Estimated by a model fitted to DFT

Within ML-HSE06, F on O's site next to interstitial Co in Hf0.5Zr0.5O2 in hafnia's polar orthorhombic form, with Hf and Zr in alternate (001) planes (remark: shallow levels aren't counted) is found to have a transition level above valence band (+1/0) of 4.63 eV. Aluminum replacing a titanium atom next to substitutional beryllium on the titanium sublattice in tetragonal SrTiO3 was studied in surrogate HSE06 (remark: shallow levels aren't counted), where its ε(+1/0) referenced to the valence band edge equals 0.57 eV. Within estimated HSE06, Au on Si's site next to a vacancy of Si in 4H-SiC in P63mc (remark: shallow levels aren't counted) is found to have a transition level above valence band (-2/-3) of 2.46 eV. Within ML-estimated HSE06 hybrid DFT, interstitial Fe next to interstitial vanadium (V, which isn't a vacancy) in alpha-quartz GeO2 in P3121 (remark: shallow levels aren't counted) is found to have a trap level E_t − E_v (1-/0) of 5.12 eV. Within estimated HSE06, a complex of substitutional Ga on the Ti sublattice and Mo replacing a Ti atom in rutile TiO2 (remark: shallow levels aren't counted) is found to have a position of the +3/+2 level above the VBM of 0.19 eV. A defect pair of C in an interstitial position and vanadium in an interstitial position in tetragonal HfSiO4 in I4_1/amd was studied in estimated HSE06 hybrid DFT (remark: shallow levels aren't counted), where its double acceptor level (-/2-) above Ev equals 6.1 eV. Within ML-HSE06, As on Ga's site next to Ge on Ga's site in zinc-blende GaAs (remark: shallow levels aren't counted) is found to have a transition level above valence band (+2/+1) of 0.52 eV. Substitutional iron on the zirconium sublattice next to a Fe_i interstitial in m-ZrO2 was studied in ML-estimated HSE06 (remark: shallow levels aren't counted), where its ε(+2/+1) referenced to the valence band edge equals 1.88 eV. The nearest-neighbour pair of the Ti_In substitutional defect and the In interstitial in zinc-blende InP in F-43m was studied in estimated HSE06 (remark: shallow levels aren't counted), where its +2/+1 ionization level above the VBM equals 0.67 eV. The Ca_Ce-Cl_i pair in fluorite CeO2 was studied in estimated HSE06 (remark: shallow levels aren't counted), where its transition level for -1/-2 relative to the VBM equals 2.82 eV. A defect pair of a C atom occupying an Al lattice site and an interstitial vanadium atom in alpha-Al<sub>2</sub>O<sub>3</sub> was studied in ML-predicted HSE06 hybrid DFT (remark: shallow levels aren't counted), where its ε(-3/-2) − E<sub>v</sub> equals 6.96 eV. Within estimated HSE06, Ge on Si's site next to interstitial Mn in β-Si3N4 (remark: shallow levels aren't counted) is found to have a ε(-1/-2) above the valence band maximum of 4.98 eV. Within estimated HSE06, substitutional Hf on the Zn site in the first coordination shell of a single Na atom replacing Zn in zinc-blende ZnS (remark: shallow levels aren't counted) is found to have a ε(0/-1) above the valence band maximum of 3 eV. Within ML-estimated DFT-HSE06, interstitial Ga next to interstitial vanadium (V, which isn't a vacancy) in wurtzite GaN in P63mc (remark: shallow levels aren't counted) is found to have a transition level above valence band (+5/+3) of 1.03 eV. Within surrogate HSE06, a single Cl atom replacing S immediately neighbouring the B-on-Mo substitution in 2H-MoS2 (remark: shallow levels aren't counted) is found to have a transition level above valence band (0/-1) of 0.16 eV. Within ML-HSE06, the N_O substitutional defect directly beside Sc on the La sublattice in rhombohedral LaAlO3 (remark: shallow levels aren't counted) is found to have a thermodynamic charge transition level (+5/+4) from the valence band of 0.15 eV. Within ML-estimated HSE06, Se occupying one Si site in the first coordination shell of a single Be interstitial in zinc-blende SiGe (an ordered alloy) (remark: shallow levels aren't counted) is found to have a +1/0 thermodynamic level (from VBM) of 0.64 eV. Within estimated HSE06, the nearest-neighbour pair of Nb at a site normally held by Y and Ti at a site normally held by Y in bixbyite Y2O3 (remark: shallow levels aren't counted) is found to have a +2/+1 charge-state transition energy above the VBM of 3.52 eV. Within ML-HSE06, Mg on Si's site next to interstitial H in orthorhombic Si2N2O (remark: shallow levels aren't counted) is found to have a transition level for 0/-1 relative to the VBM of 1.26 eV. Within ML-predicted HSE06, O on Si's site next to interstitial K in alpha-quartz SiO2 in P3221 (remark: shallow levels aren't counted) is found to have a thermodynamic +2/+1 level above the valence band of 0.89 eV. Within ML-HSE06, the C_Hf-W_Hf pair in HfO2 in Pca21 (remark: shallow levels aren't counted) is found to have an energy of the -6/-8 transition above the valence band top of 5.66 eV. Lithium in place of one aluminum atom beside arsenic substituting for nitrogen in wurtzite AlN was studied in ML-predicted HSE06 (remark: shallow levels aren't counted), where its transition level above valence band (+3/+2) equals 0.94 eV. Within estimated HSE06, Hf on Be's site next to interstitial Fe in wurtzite BeO in P63mc (remark: shallow levels aren't counted) is found to have a ε(+2/+1) referenced to the valence band edge of 6.14 eV. A B_La substitution paired with Ge in place of one La atom in hexagonal La2O3 was studied in estimated HSE06 (remark: shallow levels aren't counted), where its transition level above valence band (-3/-5) equals 4.85 eV. Within ML-predicted HSE06, a nearest-neighbor pair of P in place of one Ga atom and In substituting for Ga in β-Ga2O3 in C2/m (remark: shallow levels aren't counted) is found to have a transition level above valence band (+2/0) of 3.67 eV. Interstitial carbon beside silicon substituting for indium in bixbyite In2O3 was studied in ML-estimated HSE06 (remark: shallow levels aren't counted), where its +3/+1 level relative to the VBM equals 2.24 eV. Within ML-HSE06, I on the O site beside As replacing an O atom in B1 MgO (remark: shallow levels aren't counted) is found to have a +1/0 charge-state transition energy above the VBM of 2.88 eV. Within ML-estimated HSE06, Sn on Sc's site next to a vacancy of O in cubic Sc2O3 (remark: shallow levels aren't counted) is found to have a 0/-1 thermodynamic level (from VBM) of 4.65 eV. Sr on Sn's site next to a vacancy of O in alpha-SnO in P4/nmm was studied in surrogate HSE06 (remark: shallow levels aren't counted), where its E(+2/0) − E_VBM equals 0.38 eV. Within ML-predicted HSE06, F replacing a P atom paired with Si substituting for Ga in zinc-blende GaP (remark: shallow levels aren't counted) is found to have an energy of the +2/+1 transition above the valence band top of 0.58 eV. Al at a site normally held by Si as a nearest neighbour of the Ti_Si substitutional defect in diamond cubic Si in Fd-3m was studied in ML-predicted HSE06 (remark: shallow levels aren't counted), where its (0/-1) level measured from the valence band maximum equals 0.34 eV. An Al_Ge substitution next to fluorine replacing a germanium atom in diamond-cubic Ge was studied in ML-predicted HSE06 (remark: shallow levels aren't counted), where its transition level above valence band (+2/+1) equals 0.23 eV.